Machine-learning estimates, not calculations

formula, symmetry, case, theory, remark, result
theta-Al2O3, C2/m, nearest-neighbour configuration of the V_Al defect and the Se_O substitutional defect, ML-HSE06, -, binding energy of the neutral pair 5.21 eV
α-quartz SiO2, P3221, Al_Si-O_i complex, estimated HSE06, shallow levels aren't counted, ε(+2/+1) − E_V 0.24 eV
zinc-blende ZnSe, -, nearest-neighbor pair of interstitial Be and Hf substituting for Zn, ML-HSE06, -, binding energy of the pair in charge state +1 0.54 eV
GaSb, -, "vacancy-assisted Ge on Ga sites (with V_Ga) with charge 0, zinc-blende", ML-r2SCAN, -, rate-limiting migration barrier 1.59 eV
2H-WSe2, P63/mmc, substitutional indium on the tungsten sublattice next to niobium substituting for tungsten, estimated HSE06, -, binding energy (positive if they attract) (In_W(0) + Nb_W(-1) + h⁺ → In_W–Nb_W(0)) 0.22 eV
AlAs, -, "0 state of O in interstitial configuration, zinc-blende", surrogate r2SCAN, -, migration barrier 1.97 eV
InGaZnO4, P2/m, "tantalum in place of one indium atom next to a zinc vacancy, an ordered alloy", estimated HSE06, shallow levels aren't counted, transition level above valence band (+2/+1) 0.51 eV
monoclinic HfO2, P21/c, nearest-neighbour configuration of the Be_Hf substitutional defect and Cu occupying one Hf site, surrogate HSE06, shallow levels aren't counted, E(-1/-2) − E_VBM 1.78 eV
HfSiO4, I41/amd, B_Hf substitutional defect paired with Zn on the Si sublattice at nearest-neighbour distance, ML-HSE06, -, fixed-charge binding energy (q = +1) 1.68 eV
monoclinic ZrO2, -, Sb_Zr-Ti_Zr pair, ML-HSE06, -, "binding energy, neutral complex from neutral partners 0.44 eV"
zinc-blende CdTe, -, B on Cd's site next to Mg on Cd's site, ML-HSE06, -, binding energy (positive if they attract) (Fermi level at the conduction band's bottom) 0.08 eV
cuprite Cu2O, -, Zn substituting for Cu and the La_Cu substitutional defect side by side, ML-HSE06, -, neutral binding energy 0.47 eV
ceria (CeO2), Fm-3m, one K atom in place of a host Ce atom in the first coordination shell of the In-on-Ce substitution, surrogate HSE06, -, binding energy (positive if they attract) (In_Ce(-1) + K_Ce(+1) → In_Ce–K_Ce(0)) 1.09 eV
"Hf0.5Zr0.5O2 in hafnia's polar orthorhombic form, with Hf and Zr in alternate (001) planes", -, C_O-In_Hf pair, ML-HSE06, -, binding energy (positive if they attract) (Fermi level at mid-gap) 1.35 eV
wurtzite GaN, -, interstitial Li next to interstitial N, ML-estimated HSE06, -, fixed-charge binding energy (q = +2) -0.36 eV
rutile SnO2, -, Cl at an interstitial site and the Nb_Sn substitutional defect on neighbouring sites, surrogate HSE06, -, E_B (neutral) -0.05 eV